Estimates for ideal, clean interfaces

formula & method & remark & W_sep [J/m²] \\
\hline
P63/mmc Tc(10-11) on P-31m Ta2N(10-10) & ML-predicted r2SCAN+rVV10 & - & 4.69 \\
Ce(111) on top of rutile-type SnO2(101) & ML-predicted r2SCAN+rVV10 & this method failed a lab check: a work of adhesion's change between two substrates & 5.94 \\
P4/mmm NbIr(110) on Fm-3m Rh(110) & ML-predicted r2SCAN+rVV10 & - & 5.58 \\
hexagonal TaS2(0001)/trigonal HfS2(0001) interface & ML-predicted r2SCAN+rVV10 & this method failed a lab check: work of separation & 0.29 \\
AlB2-type YbSi2(11-20)/tetragonal TaAs(101) interface & ML-predicted r2SCAN+rVV10 & - & 2.26 \\
pyrite-type PtAs2(110)/monoclinic SrBi2O4(100) interface & ML-predicted r2SCAN+rVV10 & - & 0.52 \\
Pm-3m SrTl(110) on Pnma PdSi(101) & ML-predicted r2SCAN+rVV10 & - & 1.95 \\
Pm-3m YPt3(100) on I41/amd ScPO4(110) & ML-predicted r2SCAN+rVV10 & this method failed a lab check: work of separation & 0.94 \\
trigonal Ag2F(01-11)/rhombohedral RbErS2(10-14) interface & ML-predicted r2SCAN+rVV10 & this method failed a lab check: work of separation & 0.9 \\
413 MAX phase AlTi4N3(0001)/cubic Cu3NbS4(110) interface & ML-predicted r2SCAN+rVV10 & this method failed a lab check: work of separation & 2.91 \\
Pd(111) on top of Mo-terminated rhombohedral MoB2-type MoB2(0001) & ML-predicted r2SCAN+rVV10 & this method has passed no lab check, and failed one on pairs that react & 4.67 \\
cubic TiW(110) [bcc (110)]/cubic InAs(100) interface & ML-predicted r2SCAN+rVV10 & this method failed a lab check: work of separation & 2.75 \\
Pbam Y4C5(010) on Im-3m Nb(100) & ML-predicted r2SCAN+rVV10 & - & 3.77 \\
Ti(0001) on top of CuAl2-type Ni2B(101) & ML-predicted r2SCAN+rVV10 & this method has passed no lab check, and failed one on pairs that react & 5.33 \\
D0a TaNi3(001)/rhombohedral CdCN2(11-20) interface & ML-predicted r2SCAN+rVV10 & this method failed a lab check: work of separation & 1.48 \\
tetragonal LaOF(101)/hexagonal Li3P(0001) interface & ML-predicted r2SCAN+rVV10 & - & 1.27 \\